Estimates, from a fitted model

For each compound: ML-estimated static dielectric constant; ML-estimated band gap [electron volts]
Ba2Mg0.97Zn0.03WO6 (No. 225): 18.3 3.6
Tm5O10Se2Cl3: 10.2 4.5
Nb2MnSr3S9: 25.6 1.4
Mg3Fe4O24P6: 9.0 2.6
In3Na3H2O7: 12.8 3.7
Ca2MnO3: 14.0 3.7
GeSO5: 6.8 5.7
Ho4Au2O9: 13.6 2.4
Na0.9Li0.1NbZnO4: 14.0 3.8
MnNa4B3O10: 7.1 1.9
Hg2HAsO4: 10.8 3.0
Sn3Zn2O8: 10.0 3.4
SmTiNbO6: 33.5 3.5
Zr3TeO9: 21.4 4.2
CuYb2SrO5: 17.5 2.7